Surrogate-model predictions

At the estimated HSE06 level, P substituting for Si and Te occupying one N site side by side in β-Si3N4 (P63/m) shows a binding energy (positive if they attract) (P_Si(-1) + Te_N(0) → P_Si–Te_N(-1)) of 3 eV.
According to estimated HSE06, a complex of an interstitial N atom and the H interstitial at nearest-neighbour separation in InGaZnO4 (P2/m) (an ordered alloy) has a binding energy (positive if they attract) (H_i(+1) + N_i(0) → H_i–N_i(+1)) of 0.5 eV.
At the estimated HSE06 level, an extra, interstitial potassium atom beside zirconium at a hafnium site in monoclinic HfO2 (P21/c) shows a binding energy at E_F = mid-gap of 0.05 eV.
According to estimated HSE06, the 1NN complex of As at a site normally held by Si with the Fe interstitial in alpha-quartz SiO2 (P3221) has a binding energy of the complex formed via As_Si(+1) + Fe_i(+2) → As_Si–Fe_i(+3) of -2.31 eV.
At the surrogate HSE06 level, the Ca_Ga-Be_i complex in β-Ga2O3 shows an energy gain upon Ca_Ga(0) + Be_i(+2) → Ca_Ga–Be_i(+2) of 0.54 eV.
At the surrogate HSE06 level, a single Si interstitial adjacent to La at a site normally held by C in 4H-SiC (P63mc) shows a binding energy of the +1 complex of 2.41 eV.
According to surrogate HSE06, a nearest-neighbor pair of an extra, interstitial carbon atom and scandium at a silicon site in diamond cubic Si (Fd-3m) has a pair binding energy at total charge -1 of 0.96 eV.
According to ML-estimated HSE06, a nearest-neighbor pair of interstitial lithium and tantalum on the molybdenum site in molybdenite (MoS2) (P63/mmc) has a binding energy of the neutral pair of 1.81 eV.